Learned estimates of DFT results for possibly hypothetical materials (not calculations).

[ML-DFT (r2SCAN)] CoZnGe [P4/nmm, No. 129], Co and Zn on each other's sites, charge: 0: close anti-site pair energy = 1.18 eV
[ML-hybrid DFT (HSE06)] Ti4Ba2O9F2 [C2/m, No. 12], N at the O position (remark: further charges may be stable): transition level ε(0/1−) measured from the VBM = 1.92 eV